Estimated by a model fitted to DFT

estimated HSE06 run on baddeleyite (ZrO2), interstitial Cl and P substituting for O side by side (remark: shallow levels aren't counted) finished: thermodynamic charge transition level (+5/+4) from the valence band = 1.76 eV
ML-predicted HSE06 run on B4 ZnO, nearest-neighbor pair of a Fe_i interstitial and iodine replacing an oxygen atom (remark: shallow levels aren't counted) finished: thermodynamic +3/+2 level above the valence band = 0.8 eV